Properties predicted by machine learning (not simulated directly)

ML-DFT (r2SCAN) run on KLuBeF₆ [P2₁/m] finished: ΔE_f = -3.85 eV per atom